Machine-learning estimates, not calculations

Calculations on a single La atom replacing Hf paired with a single Cd atom replacing Hf at nearest-neighbour distance in HfO2 (Pca21) with ML-predicted HSE06 yield a binding energy (Fermi level at the conduction band's bottom) of -0.16 eV.